| Crystal | Symmetry | System | Theory | Remark | Result |
|---|---|---|---|---|---|
| CaMnSi6Ge | P4mm | - | ML-r2SCAN+rVV10 | - | bulk modulus B_0 97 GPa |
| interface between Sr(111) and WO₃(001) | - | - | ML-r2SCAN+rVV10 with HSE06 band edges | - | n-type Schottky barrier height 0.05 eV |
| YB₂C₂ | P4/mbm | (112) facet | ML-PBEsol | - | work function φ 2.60 eV |
| InAs/GaAs heterojunction on a (110) InP substrate | - | - | ML-HSE06 + SOC | this method failed a lab check | conduction band lineup (GaAs measured from InAs) 0.12 eV |
| Ba₂Au₃ZnIn₄ | P4̄m2 | - | ML-r2SCAN | - | plasma energy ħω_p 4.45 eV |
| Cu₃WO₆ | R3̄ | at 300 K | ML-r2SCAN | - | monoisotopic lattice thermal conductivity 2.47 W m-1 K-1 |
| Se(101̄0) on V₃AlC(100) (Pm3̄m) | - | - | ML-r2SCAN+rVV10 | this method failed a lab check | separation work 3.36 J m⁻² |
| Ge₀.₉Mg₀.₁O₁.₉ on a monolayer WSe₂ substrate | - | - | ML-r2SCAN with hybrid band edges | a learned potential made the glass; this method failed a lab check | conduction-edge offset (barrier for electrons) -0.18 eV |
| LaSnZrOx glass (La:Sn:Zr = 49:46:5) | - | - | ML-r2SCAN+rVV10 | a learned potential made the glass | gravimetric density 6.29 g/cm3 |
| Ac₃Ge₂MoP₆O₂₄ | P3̄ | - | ML-r2SCAN+U | - | CBM effective mass 5.2 m_e |
| TiVWMo | F4̄3m | - | ML-r2SCAN | - | plasma energy ħω_p 5.09 eV |
| Ni(NO3)2 | C2/c | (11-1) surface, from the bulk band edges | ML-r2SCAN+U | - | ionization potential 8.17 eV |
| ordered InAgSn₀.₂₅Ge₀.₇₅Se₄ | P1 | missing silver atom (v_Ag) | ML-HSE06 | further charges may be stable | transition level ε(0/-) measured from the VBM 0.18 eV |
| ScMg₆Ti | P4/mmm | - | ML-r2SCAN | - | plasma energy ħω_p 2.98 eV |
| Ag₂CuSbS₄ | I4̄ | - | ML-r2SCAN | - | modulus of rigidity 16.5 GPa |
| Ba2TiSiP4 | C2 | (001) surface, from the bulk band edges | ML-r2SCAN | - | ionization potential 3.65 eV |
| Fm-3m TaN(100) on Pna21 LiB3O5(100) | - | - | ML-r2SCAN+rVV10 with HSE06 band edges | this method failed a lab check | n-type Schottky barrier height 2.70 eV |
| P63/mcm Hf5Ge3(10-10) on I-42d CuGaS2(101) | - | - | ML-r2SCAN+rVV10 | this method failed a lab check | separation work 2.68 J m⁻² |
| In0.4375Ga0.5625P/In0.5Ga0.5P on GaP(001) | - | - | ML-HSE06 + SOC | this method failed a lab check | valence band lineup (In₀.₄₃₇₅Ga₀.₅₆₂₅P measured from In₀.₅Ga₀.₅P) -0.03 eV |
| C₁₀H₉IO₅ | P1̄ | - | ML-HSE06 | - | estimated band-gap energy 3.62 eV |
| Si11As4 | F-43m | - | ML-r2SCAN | - | lattice contribution to the thermal conductivity at 300 K (directional average, single isotope per element, r2SCAN + BTE) 39 W m-1 K-1 |
| Li₂Se(111) on Ge₂Sb₂Te₅(0001) | - | - | ML-r2SCAN+rVV10 | this method failed a lab check | separation work 0.29 J m⁻² |
| NiTiMoO₆ | C2/c | - | ML-r2SCAN+U | - | CBM effective mass 3.3 m_e |
| SrRhSb | P2₁/c | Rh and Sr on each other's sites, charge: 0 | ML-r2SCAN | - | site-exchange energy for two neighboring atoms 4.20 eV |